{"formula": "monolayer WSe2 on Cr(100)", "xc": "ML-r²SCAN+rVV10 with HSE06 band edges", "remark": "this method failed a lab check", "n-type SBH [eV]": 0.66}
{"formula": "Sc3CuN", "sg": "Pm-3m", "case": "(110) face", "xc": "ML-r2SCAN meta-GGA", "WF [eV]": 2.74}
{"formula": "V3CP", "sg": "I4132", "xc": "ML-r2SCAN meta-GGA", "ħω_p [eV]": 2.90}
{"formula": "Zr6Fe3Sb3Pt8Rh4", "sg": "I-4m2", "xc": "ML-r2SCAN meta-GGA", "shear elastic modulus [GPa]": 65}
{"formula": "CsAgZrSe3", "sg": "P21/m", "xc": "ML-r²SCAN+rVV10", "B_0 [GPa]": 32.4}
{"formula": "melt-quenched amorphous O83H17 (mass density 2.910 g cm⁻³)", "xc": "ML-r²SCAN+rVV10", "remark": "a learned potential made the glass", "E-modulus [GPa]": 273}
{"formula": "MgCd7Ga8P8S8", "sg": "P1", "xc": "ML-r2SCAN meta-GGA", "effective mass of electrons [mₑ]": 0.159}
{"formula": "In0.3125Ga0.6875Sb/In0.6875Ga0.3125Sb on GaSb(001)", "xc": "ML-HSE06 + spin-orbit coupling", "remark": "this method failed a lab check", "conduction band offset (In0.6875Ga0.3125Sb relative to In0.3125Ga0.6875Sb) [eV]": -0.06}
{"formula": "Hf2GeN4", "sg": "Fddd", "xc": "ML-r2SCAN meta-GGA", "estimated bandgap [eV]": 1.32}
{"formula": "In2AlAs3", "sg": "Imm2", "xc": "ML-r²SCAN+rVV10", "m_h [mₑ]": 0.39}
{"formula": "amorphous Zr32Sc9Se59", "xc": "ML-r²SCAN+rVV10", "remark": "a learned potential made the glass", "formation energy per atom [eV per atom]": -1.43}
{"formula": "Se4GeTe3", "sg": "Cmmm", "case": "(151) face", "xc": "ML-RPBE", "S adsorption energy (RPBE) [eV]": 0.53}